Within ML-r²SCAN+rVV10, the (010) surface of AgF2 (Pbcn) is found to have a surface energy of 0.54 J/m².
Within ML-r²SCAN+rVV10, a Mg(0001) contact to Sb2Te3 monolayer is found to have a rigid work of separation of 0.75 J/m².
LaNd2Y2Sc3Cd2 (P-1) was studied in ML-r2SCAN meta-GGA (remark: 4f levels left out), where its predicted bandgap energy equals 0.00 eV.
Sb6O13 (Imm2) was studied in ML-r2SCAN meta-GGA, where its modulus of rigidity (G) equals 63 GPa.
ScRu on amorphous HfO2 was studied in ML-r2SCAN meta-GGA (remark: a learned potential made the glass), where its unrelaxed work of adhesion equals 3.71 J/m².
Within ML-HSE06 with spin–orbit coupling, In0.75Al0.125Ga0.125P/ZnSe, pseudomorphic on Ge(001) (remark: this method failed a lab check) is found to have a CBO (ZnSe − In0.75Al0.125Ga0.125P) of 0.07 eV.
Within ML-r2SCAN meta-GGA, non-crystalline (Al2O3)0.55(La2O3)0.252(SiO2)0.198 (remark: a learned potential made the glass) is found to have a predicted Eg including tail states of 4.23 eV.
Within ML-r²SCAN+rVV10 with HSE06 band edges, the SnO(001)/AlInAs2(001) [zincblende (100)] heterojunction is found to have a VBO (SnO − AlInAs2) of 0.06 eV.
Ni3SbTe4 (Pmn21) was studied in ML-HSE06 hybrid DFT, where its predicted bandgap energy equals 0.00 eV.
GaFeF6 (R-3) (at T = 300 K) was studied in ML-r²SCAN+U, where its lattice contribution to thermal conductivity in the isotopically pure limit equals 8.5 W/m·K.
Within ML-r2SCAN meta-GGA, the point defect V(Al)^0 in ScTaNi2Al2 (Cmc21) (Al-rich conditions) is found to have an energy of formation of 3.26 eV.
Within ML-r²SCAN with HSE06 band edges, the point defect Li(N) in LiB5O2N4 (P-4m2) (remark: further charges may be stable) is found to have an acceptor level (0/−) above Ev of 3.50 eV.